Output of a DFT surrogate for possibly hypothetical materials

a (010)-oriented triclinic HgO32Si8Zn15 surface [P1] was studied in ML-DFT (r2SCAN), where its E_vac − E_VBM equals 6.92 eV.